# Properties predicted by machine learning for real and hypothetical materials

Q: What does ML-DFT (r2SCAN) give for Hf3V2Al6 (Pmmn)?
A: The resistivity times mean free path along worst axis is 41.1 ×10⁻¹⁶ Ω m².

Q: What does ML-DFT (r2SCAN) give for zirconium copper silicide (ZrCu2Si9) (P6/mmm, #191)?
A: The resistivity times mean free path along worst axis is 25.6 ×10⁻¹⁶ Ω m².

Q: What does ML-DFT (r2SCAN) give for Mo2Tc2C3 (P-3m1)?
A: The resistivity times mean free path along worst axis is 16.5 ×10⁻¹⁶ Ω m².

Task: estimate the ML-DFT (r2SCAN) result for NbWB (Cmcm).
Answer: resistivity times mean free path along worst axis 16.0 ×10⁻¹⁶ Ω m²

Q: What does ML-DFT (r2SCAN) give for Ca3Mn3Si8Pd8 (Immm)?
A: The resistivity times mean free path along worst axis is 50.0 ×10⁻¹⁶ Ω m².

Q: What does ML-DFT (r2SCAN) give for Ca3Zn4Sn2 intermetallic (C2/m, #12)?
A: The resistivity times mean free path along worst axis is 39.8 ×10⁻¹⁶ Ω m².

Q: What does ML-DFT (r2SCAN) give for iridium silicide (IrSi5) (I4/mcm, #140)?
A: The resistivity times mean free path along worst axis is 30.4 ×10⁻¹⁶ Ω m².

Q: What does ML-DFT (r2SCAN) give for HfTa2Pd intermetallic (P4/mmm, #123)?
A: The resistivity times mean free path along worst axis is 12.7 ×10⁻¹⁶ Ω m².

Task: estimate the ML-DFT (r2SCAN) result for Sc5CrCo8Sn5Ru (P4/mmm, #123).
Answer: resistivity times mean free path along worst axis 72 ×10⁻¹⁶ Ω m²

Q: What does ML-DFT (r2SCAN) give for K2Mg5In3 intermetallic (I4/mmm, #139)?
A: The resistivity times mean free path along worst axis is 86 ×10⁻¹⁶ Ω m².

Task: estimate the ML-r2SCAN+U result for CoSc2IrAs8 (Cmmm).
Answer: resistivity times mean free path along worst axis 65 ×10⁻¹⁶ Ω m²

Task: estimate the ML-DFT (r2SCAN) result for Zr2NbMoC4 (R3m).
Answer: resistivity times mean free path along worst axis 20.6 ×10⁻¹⁶ Ω m²